Surrogate-model predictions

Calculations on AuZn (111)/YAg (111) with surrogate r2SCAN+rVV10 yield a work of separation of 3.31 J m-2. Calculations on Ac (100)/SrSe (100) with surrogate r2SCAN+rVV10 (remark: this method failed a lab check: work of separation) yield a work of separation of 0.66 J m-2. Calculations on La2BiO2 (103)/Na (110) with surrogate r2SCAN+rVV10 yield a work of separation of 0.66 J m-2. With surrogate r2SCAN+rVV10, we obtain for Au (100)/Ni3N (10-11) a work of separation of 3.45 J m-2. Calculations on FeSn (0001)/Ti2GaC (0001) with surrogate r2SCAN+rVV10 yield a work of separation of 4.3 J m-2. With surrogate r2SCAN+rVV10, we obtain for P6/mmm ZrB2(0001) on Fd-3m Ti2C(111) a work of separation of 9.09 J m-2. Calculations on Dy2O2Te (101)/Sm2O2Te (101) with surrogate r2SCAN+rVV10 yield a work of separation of 1.75 J m-2. Calculations on AlN (10-10)/Ba4As2O (101) with surrogate r2SCAN+rVV10 yield a work of separation of 1.44 J m-2. With surrogate r2SCAN+rVV10, we obtain for AgScO2 (01-12)/HfSe2 (0001) a work of separation of 0.46 J m-2. Calculations on HoRh (100)/LiPb (01-12) with surrogate r2SCAN+rVV10 yield a work of separation of 2.3 J m-2. Calculations on Hf5Te4 (100)/AlN (11-20) with surrogate r2SCAN+rVV10 (remark: this method failed a lab check: work of separation) yield a work of separation of 0.81 J m-2. With surrogate r2SCAN+rVV10, we obtain for SrNbO3 (010)/WN (10-12) a work of separation of 3.6 J m-2. With surrogate r2SCAN+rVV10, we obtain for Pd4S (110)/TlBiS2 (0001) (remark: this method failed a lab check: work of separation) a work of separation of 1.51 J m-2. With surrogate r2SCAN+rVV10, we obtain for CaBr2 (010)/SnO2 (110) a work of separation of 1.19 J m-2. Calculations on the interface between CoAl (110) and YTaO4 (−111) (M′-fergusonite type) with surrogate r2SCAN+rVV10 (remark: this method failed a lab check: a work of adhesion's change between two substrates) yield a work of separation of 0.85 J m-2. With surrogate r2SCAN+rVV10, we obtain for Pt2B (0001)/PdHg (101) a work of separation of 3.06 J m-2. With surrogate r2SCAN+rVV10, we obtain for P4/mmm SrNb4O6(001) on P63mc MoN(10-10) a work of separation of 1.92 J m-2. Calculations on NiSb2 (010)/Th2N2Te (101) with surrogate r2SCAN+rVV10 (remark: this method failed a lab check: work of separation) yield a work of separation of 0.9 J m-2. With surrogate r2SCAN+rVV10, we obtain for Na(110) on Sc2Si2O7(110) (thortveitite structure) (remark: this method failed a lab check: a work of adhesion's change between two substrates) a work of separation of 0.53 J m-2. With surrogate r2SCAN+rVV10, we obtain for Pm-3m ScAl3(110) on Fm-3m NbN(100) a work of separation of 1.92 J m-2. Calculations on Ir (100)/Al (110) with surrogate r2SCAN+rVV10 yield a work of separation of 6.19 J m-2. Calculations on R-3m Bi(01-12) on F-43m CdSe(110) with surrogate r2SCAN+rVV10 (remark: this method failed a lab check: work of separation) yield a work of separation of 0.32 J m-2. With surrogate r2SCAN+rVV10, we obtain for NbB (001)/ThIr5 (11-21) a work of separation of 5.31 J m-2. With surrogate r2SCAN+rVV10, we obtain for Ba2ZnAs2 (010)/NdPO4 (001) a work of separation of 0.87 J m-2. With surrogate r2SCAN+rVV10, we obtain for CoAl(110) on In2O3(11−20) (corundum structure) (remark: this method failed a lab check: a work of adhesion's change between two substrates) a work of separation of 2.19 J m-2. With surrogate r2SCAN+rVV10, we obtain for Pm-3m FeCo(110) on Pna21 ZnCl2(100) (remark: this method failed a lab check: work of separation) a work of separation of 1.09 J m-2. Calculations on As (0001)/Zr5Te4 (110) with surrogate r2SCAN+rVV10 yield a work of separation of 0.62 J m-2. Calculations on Pm-3m TmIn3(110) on P21/c Ca3WO6(010) with surrogate r2SCAN+rVV10 (remark: this method failed a lab check: work of separation) yield a work of separation of 1.49 J m-2. Calculations on ZrAl3 (001)/ZrPtGe (100) with surrogate r2SCAN+rVV10 yield a work of separation of 3.64 J m-2. Calculations on La(001) on Li-ended LiAlO2(101) (γ-LiAlO2 structure) with surrogate r2SCAN+rVV10 (remark: this method failed a lab check: a work of adhesion's change between two substrates) yield a work of separation of 0.79 J m-2. Calculations on the interface between Os (0001) and Ti-terminated Ti2GaC (0001) (211 MAX type) with surrogate r2SCAN+rVV10 (remark: this method has passed no lab check, and failed one on pairs that react) yield a work of separation of 5.77 J m-2. Calculations on Mg3Sb2 (10-11)/Ag4SiO4 (111) with surrogate r2SCAN+rVV10 yield a work of separation of 1.53 J m-2.